Machine-learning estimates, not calculations

HfO2 in Pca21, Ta occupying one Hf site paired with Lu substituting for Hf at nearest-neighbour distance
functional: ML-HSE06
binding energy (attraction positive) for Lu_Hf(0) + Ta_Hf(+1) → Lu_Hf–Ta_Hf(+1): 0.11 eV

wurtzite GaN, extra, interstitial C atom beside substitutional Si on the Ga sublattice
functional: ML-estimated HSE06
binding energy (positive if they attract) (Si_Ga(+1) + C_i(+2) → Si_Ga–C_i(+3)): -0.93 eV

zinc-blende InP in F-43m, S substituting for P directly beside one Cl atom in place of a host P atom
functional: ML-predicted HSE06
binding energy when E_F lies at the valence band's top: -0.51 eV

β-Ga2O3, nearest-neighbour configuration of a single Mo atom replacing Ga and an interstitial C atom
functional: ML-HSE06
binding energy for Mo_Ga(0) + C_i(0) → Mo_Ga–C_i(0): 0.63 eV

4H-SiC, Cl_C substitution paired with titanium at a silicon site
functional: estimated HSE06
complex binding energy for total charge -1: 1.51 eV

wurtzite AlN, nearest-neighbor pair of an aluminum vacancy and arsenic on the nitrogen site
functional: ML-HSE06
energy released by the reaction As_N(0) + v_Al(-3) → As_N–v_Al(-3): 1.55 eV

SiGe, ordered as zinc blende (the real alloy is random), substitutional Br on the Ge sublattice next to P replacing a Si atom
functional: ML-HSE06
binding energy (positive if they attract) (Br_Ge(+1) + P_Si(+1) → Br_Ge–P_Si(+2)): 0.42 eV

HfZrO4 in Pc, In-on-Zr substitution with In on the Hf sublattice as its nearest neighbour, an ordered alloy
functional: surrogate HSE06
binding energy (Fermi level at the host's own trapped hole's level): 0.49 eV

beta-Si3N4 in P63/m, interstitial Li with C occupying one Si site as its nearest neighbour
functional: ML-estimated HSE06
pair binding energy for a Fermi level at the valence band's top: 0.24 eV

germanium, P on Ge's site next to interstitial C
functional: ML-estimated HSE06
defect-pair binding energy for P_Ge(+1) + C_i(-1) → P_Ge–C_i(0): 0.88 eV

diamond, germanium in place of one carbon atom paired with a rhenium atom occupying a carbon site
functional: ML-predicted HSE06
binding energy (positive if they attract) (between neutral defects): -0.38 eV

2H-WSe2, Co at an interstitial site in the first coordination shell of the As-on-Se substitution
functional: ML-predicted HSE06
defect-pair binding energy for As_Se(-1) + Co_i(+1) → As_Se–Co_i(0): 0.57 eV